Neural-network predictions (not simulated directly).

formula  theory  remark  average cation coordination
a-Ti–In–O (24.6 at.% Ti, 10.5 at.% In and 64.9 at.% O)  ML-r²SCAN+rVV10  a learned potential made the glass  5.7